crystal & functional & remark & index of refraction (n) for 633 nm light \\
\hline
amorphous Hf48Ti25Ta15W12 oxide & ML-r2SCAN with HSE06's shift & a learned potential made the glass; this method failed a lab check & 2.14 \\